Estimates from a network trained on simulations for materials that may not exist (not first-principles results).

When Zn2NpNa3K9CsBr20 in R-3, No. 148 is calculated with ML-r2SCAN+rVV10, the energy separation to the next valence band of the same spin is 0.020 eV.
When NpLi2SbTe4 in P21, No. 4 is calculated with ML-r2SCAN+rVV10, the energy separation to the next valence band of the same spin is 0.066 eV.
When MnCaLi2Cl6 in R3, No. 146 is calculated with ML-r2SCAN+U+rVV10, the energy separation to the next valence band of the same spin is 0.005 eV.
When CaZn3V4O12 in P-1 is calculated with ML-r2SCAN+U, the energy separation to the next valence band of the same spin is 0.009 eV.
We ran ML-r2SCAN+U on TiEuNaO4 in P4/nmm, No. 129 and found that its energy separation to the next valence band of the same spin is 0.001 eV.
When SnCoF4 in P21/c, No. 14 is calculated with ML-r2SCAN+U, the energy separation to the next valence band of the same spin is 0.022 eV.
When MgNp2Hg3O5F8 in Pmn21 is calculated with ML-r2SCAN+rVV10, the energy separation to the next valence band of the same spin is 0.019 eV.
We ran ML-r2SCAN+U on YCrI2O8 in P-3m1, No. 164 and found that its energy separation to the next valence band of the same spin is 0.020 eV.
When FeBCl5 in C2/c is calculated with ML-r2SCAN+U+rVV10, the energy separation to the next valence band of the same spin is 0.046 eV.
We ran ML-r2SCAN+U on Mn3SnGeBi2F18 in Cc and found that its energy separation to the next valence band of the same spin is 0.036 eV.
We ran ML-r2SCAN+U on SnZrNi2O6 in R3, No. 146 and found that its energy separation to the next valence band of the same spin is 0.002 eV.
When Mn4ZnO8 in R-3m, No. 166 is calculated with ML-r2SCAN+U, the energy separation to the next valence band of the same spin is 0.499 eV.
When CeRbGe3Se6 in R-3m, No. 166 is calculated with ML-r2SCAN+rVV10, the energy separation to the next valence band of the same spin is 0.041 eV.
When RhCrBi2O6 in P212121, No. 19 is calculated with ML-r2SCAN+U, the energy separation to the next valence band of the same spin is 0.008 eV.
We ran ML-r2SCAN+U on NiSr2TeO6 in I4/m, No. 87 and found that its energy separation to the next valence band of the same spin is 0.035 eV.
When Cr4NiZnO8 in F-43m, No. 216 is calculated with ML-r2SCAN+U, the energy separation to the next valence band of the same spin is 0.003 eV.
We ran ML-r2SCAN+U on AlCrCuF6 in P-31c, No. 163 and found that its energy separation to the next valence band of the same spin is 0.001 eV.
When double perovskite IrCaBa2O6 is calculated with ML-DFT-r2SCAN, the energy separation to the next valence band of the same spin is 0.261 eV.
When Ca2MnN3 in Cmce is calculated with ML-DFT-r2SCAN, the energy separation to the next valence band of the same spin is 0.013 eV.
We ran ML-r2SCAN+U on Cr3SbAs6O24 in P1, No. 1 and found that its energy separation to the next valence band of the same spin is 0.014 eV.
When GaNiPa2O6 in R3, No. 146 is calculated with ML-r2SCAN+U, the energy separation to the next valence band of the same spin is 1.401 eV.
When GaMn2YSr2O7 in Cc, No. 9 is calculated with ML-r2SCAN+U, the energy separation to the next valence band of the same spin is 0.024 eV.
We ran ML-r2SCAN+U on ZrScCoO5 in Pbam, No. 55 and found that its energy separation to the next valence band of the same spin is 0.004 eV.
We ran ML-r2SCAN+rVV10 on C14H18CoN12O8 in P-1, No. 2 and found that its energy separation to the next valence band of the same spin is 0.077 eV.